Ca₆Si₂NF (No. 225)
functional: ML-r2SCAN+rVV10
mean sound speed: 4.76 km/s

AgCu₃S₂ (No. 72)
functional: ML-r²SCAN
electron mass (along c): 0.42 m_e

Hf₂Zr₂WC₅ (No. 194)
functional: ML-r²SCAN
states at Fermi level: 0.129 per eV per atom

rock-salt ThSe(100) deposited on trigonal Mg₃Nb₆O₁₁(101̄0)
functional: ML-r2SCAN+rVV10
interface dipole: -0.85 eV